| Formula | Space group | Case | Theory | Remark | Result |
|---|---|---|---|---|---|
| lithium molybdenum oxide (LiMoO2) | Pmmn, no. 59 | (011) surface plane | ML-r2SCAN | - | ionization potential (IP) 2.9 eV |
| cobalt scandium sulfide (CoScS2) | P-1, no. 2 | - | ML-r2SCAN+rVV10 | - | modulus of rigidity 46 GPa |
| thulium ruthenium silicide (TmRuSi) | Pnma, no. 62 | - | ML-r2SCAN | - | electrical resistivity at 300 K 68 μΩ cm |
| MgEr/GaAs(110) interface | - | - | ML-r2SCAN | - | specific interfacial energy -1.9 J/m2 |
| MgNiIrGa | F-43m | (111) surface | ML-r2SCAN | - | E_vac − E_F 3.8 eV |
| amorphous Zr82Nb18 oxide | - | - | ML-r2SCAN+rVV10 | a learned potential made the glass | volumetric mass density 5.4 g/cc |
| ordered In0.25Ga0.75As | P-43m, no. 215 | As-site C (CAs) | ML-HSE06 | further charges may be stable | acceptor level (0/-) above E_v 0.0 eV |
| crystalline Cu3ZnN4/a-HfO2, with 7 interfacial O atoms per nm² | - | - | ML-r2SCAN | a learned potential made the glass; this method failed a lab check | Φ_m,eff 5.2 eV |
| Nb4N5/InGaAs2(001) interface | - | - | ML-r2SCAN with HSE06 band edges | this method failed a lab check | electron barrier height 0.0 eV |
| silver mercury gallium telluride (AgHg2GaTe4) | P2/c, no. 13 | - | ML-r2SCAN+rVV10 | without LO-TO splitting | highest phonon wavenumber at q = 0 (without LO–TO splitting) 206 cm-1 |
| Ag3Ge2Si3P6 | I-43m | - | ML-r2SCAN+rVV10 | - | modulus of rigidity 45 GPa |
| V2AlC/3C-SiC(001) interface | - | - | ML-r2SCAN with HSE06 band edges | this method failed a lab check | electron barrier height 0.3 eV |
| La4AsP2Te(013) surface | P2/m, no. 10 | - | ML-r2SCAN+rVV10 | - | E_vac − E_F 3.1 eV |
| B-ended ReB2(0001) covered by Co(0001) | - | - | ML-r2SCAN+rVV10 | this method failed a lab check | interface separation energy 3.6 J/m2 |
| rubidium vanadium chloride (RbVCl6) | C2/c, no. 15 | (111) surface plane | ML-r2SCAN+rVV10 | - | ionization potential (IP) 7.4 eV |
| Ac6Ga2Cu14CO6 | P21/c | - | ML-r2SCAN | - | unscreened plasma frequency 2.4 eV |